- Pb0.5Ca0.5HfO3/Ag0.5Na0.5TaO3, pseudomorphic on SrTiO3(001): an ML model of a dielectric-dependent hybrid with spin–orbit coupling (remark: this method failed a lab check) conduction band discontinuity ΔEc (positive if higher in Na0.5Ag0.5TaO3) -1.50 eV
- monoclinic C6H14N2 in P21/c, #14: ML-r2SCAN meta-GGA ion-clamped dielectric constant 2.45
- Ir(001) on ZnF2(100) (rutile structure): ML-r²SCAN+rVV10 with HSE06 band edges Ec − EF at the interface 2.39 eV
- Si0.71875Ge0.28125/Si0.3125Ge0.625Sn0.0625 on In0.5625Al0.4375P(001): ML-HSE06 with spin–orbit coupling (remark: this method failed a lab check) conduction band discontinuity ΔEc (positive if higher in Si0.3125Ge0.625Sn0.0625) 0.44 eV
- Pnnm FeP2(010) on P6322 SrTa4O11(11-20): ML-r²SCAN+rVV10 with HSE06 band edges valence band discontinuity ΔEv (positive if higher in FeP2) 2.42 eV
- orthorhombic K2BaNb8Cl7O13 in Pmn21, #31: ML-DD-r²SCANH with spin-orbit coupling estimated band gap Eg 1.20 eV
- 1L WSi2N4 on a NiSi2(110) electrode: ML-r²SCAN+rVV10 energy per unit area to separate the interface into unrelaxed slabs 0.34 J m⁻²
- triclinic GaCo3B4W in P1, #1: ML-r2SCAN meta-GGA ΔEf -0.18 eV atom⁻¹